Within ML-r²SCAN, Sr2Ca4Zn3Sn (P-4m2, #115) is found to have an interband ε2 (3 eV) of 5.12.

Pd3Sn2As (Cmc21, #36) was studied in ML-r²SCAN, where its interband ε2 (3 eV) equals 12.0.

Within ML-r²SCAN, NbZrB3 (Cmcm, #63) is found to have an interband ε2 (3 eV) of 15.5.

Within ML-r²SCAN, Ba2Bi2Te5 (P4/mmm) is found to have an interband ε2 (3 eV) of 11.0.